Estimates, from a fitted model

For each compound: ML-estimated atomic volume [Å³]; ML-estimated bulk modulus [GPa]; ML-estimated highest Raman-active frequency [wavenumbers]; ML-estimated Debye temperature [K]
La6O4BrN3, 19.0, 88, 625, 300
ScAg3, 17.9, 94, 196, 250
SrHgC3O3N3, 14.3, 31.3, 1928, 230
Nb0.6Tb0.4Mo6S8, 18.0, 94, 440, 310
RbI3 (Pnma), 45, 6.4, 170, 93
MnSi2, 12.2, 152, 482, 730
Y2Mn3Cu9P7, 14.3, 112, 350, 360
Li6La3YbMoO11, 11.8, 107, 732, 440